rhombohedral NbSi₃Mo₂Rh₃ (R3̄m) | ML-r2SCAN meta-GGA | reflectance (450 nm) 55.7 %